Predictions of a model fitted to DFT for known or invented materials:

We ran ML-r2SCAN+rVV10 on P4_12_12 SiO2(100) on a P-4m2 Ga2AsP(100) [zincblende (110)] substrate (remark: this method failed a lab check) and found that its interface separation energy is 1.78 J/m2.